Estimates for ideal, clean interfaces

LaTe (100) (Fm-3m)/4H SiC (11-20) by ML-estimated r2SCAN+rVV10 (remark: this method failed a lab check: work of separation) -> work of separation 1.75 J m-2
V (111) (Im-3m)/TaSi2 (0001) (P6422) by ML-estimated r2SCAN+rVV10 -> work of separation 4.8 J m-2
CoAl (110) on top of thortveitite-structured Sc2Si2O7 (110) by ML-estimated r2SCAN+rVV10 (remark: this method failed a lab check: a work of adhesion's change between two substrates) -> work of separation 0.81 J m-2
Pnma TiB(001) on Fm-3m Tl2PtCl6(100) by ML-estimated r2SCAN+rVV10 (remark: this method failed a lab check: work of separation) -> work of separation 1.8 J m-2
AlGaN2 (010) (Pmc21) [wurtzite (10-10)]/Sr2Ge (100) (Pnma) by ML-estimated r2SCAN+rVV10 -> work of separation 1.54 J m-2
InNbO4 (110) (P2/c)/MgSc2S4 (110) (Fd-3m) by ML-estimated r2SCAN+rVV10 -> work of separation 1.42 J m-2
AuZn (110) (Pm-3m)/Ni3P (101) (I-4) by ML-estimated r2SCAN+rVV10 -> work of separation 2.73 J m-2
HfPdSn (110) (F-43m)/Cu2SnS3 (010) (Cc) by ML-estimated r2SCAN+rVV10 -> work of separation 2.32 J m-2
TaMoN (001) (P4/nmm)/TaIr3 (110) (Pm-3m) by ML-estimated r2SCAN+rVV10 -> work of separation 2.97 J m-2
Ca (110) (Fm-3m)/CaZrO3 (001) (Pnma) by ML-estimated r2SCAN+rVV10 (remark: this method failed a lab check: work of separation) -> work of separation 1.08 J m-2
ZrH2 (112) (I4/mmm)/ZnSnF6 (01-12) (R-3) by ML-estimated r2SCAN+rVV10 (remark: this method failed a lab check: work of separation) -> work of separation 2.46 J m-2
Pmmn RuB2(100) on Fm-3m PbS(111) by ML-estimated r2SCAN+rVV10 (remark: this method failed a lab check: work of separation) -> work of separation 1.07 J m-2
Pb (111) on top of CuAl2-structured Ta2B (101) by ML-estimated r2SCAN+rVV10 (remark: this method has passed no lab check, and failed one on pairs that react) -> work of separation 2.36 J m-2
MoSi2 (001) (I4/mmm)/FePd (001) (P4/mmm) by ML-estimated r2SCAN+rVV10 -> work of separation 4.26 J m-2
Ta2C (01-11) (P-3m1)/YMg (110) (Pm-3m) by ML-estimated r2SCAN+rVV10 -> work of separation 2.68 J m-2
CaNb2O4 (010) (Pbcm)/PtS (110) (P42/mmc) by ML-estimated r2SCAN+rVV10 -> work of separation 1.79 J m-2